Formula, Space group, Theory, Remark, Predicted energy gap [eV]
HgPt4S5, I-4m2, ML-HSE06, -, 1.43
Rh2UF6, Immm, ML-HSE06, -, 0.07
Sm2CuSn4O12, P-1, ML-HSE06, 4f levels left out, 3.54
PbLu2F8, C2/m, ML-HSE06, -, 7.17
Nd2(CN2)3, C2/m, ML-HSE06, 4f levels left out, 3.48
Ba3PCl2, C2/m, ML-HSE06, -, 0.00
CdZn2S3, Imm2, ML-HSE06, -, 2.81
ScLuSe3, C2/m, ML-HSE06, -, 1.48
Cs2AgYBr6, C2/c, ML-HSE06, -, 4.38
NaMnRhF6, P2_12_12_1, ML-HSE06, -, 3.75
La6Mg2CO, Fm-3m, ML-HSE06, -, 0.00
FeGaV2O8, C2/m, ML-HSE06, -, 3.52
NaCaAsSe4, P2_1/m, ML-HSE06, -, 1.72
MnZnP4, Pna2_1, ML-HSEsol, -, 1.17
C12H13F3N2O5, P1, ML-HSE06, -, 4.62
BeB2O4, Pban, ML-G0W0 with spin-orbit coupling, -, 10.98
MgCd3Te4, P4/n, ML-HSE06, -, 2.10
Ba4Ta2O9, P2_1/c, ML-HSE06, -, 5.23
Na6Cd2ZnSi3Se12, Pnma, ML-HSE06, -, 2.95
In7Cl9, Pa-3, ML-HSE06, -, 2.68
B6H6Cl2CuN4, P-1, ML-HSE06, -, 3.27
BaH2At, Fmmm, ML-HSE06, -, 3.71
ZnSrGe2N4, P4/nmm, ML-DD-r2SCANH with spin-orbit coupling, -, 3.04
CaGe2(SmTe3)2, R-3, ML-HSE06, 4f levels left out, 1.72